Approximate values from a learned model for possibly hypothetical materials (not simulated directly)

We ran ML-r²SCAN+rVV10 on LaIn2Sr (P4/mmm) and found that its estimated band gap is 0.00 eV.

We ran ML-r2SCAN meta-GGA on Au8VO4(AsO4)7 (C2) and found that its estimated band gap is 2.12 eV.